Output of a DFT surrogate for known or invented materials.

[ML-r2SCAN] amorphous Al₂O₃ covered by Ba₃Ni (remark: a learned potential made the glass): unrelaxed work of adhesion = 2.2 J/m²